The reference value for the ML-estimated Vickers hardness H_V of Ta2Ir2GaSb is 8.7 GPa.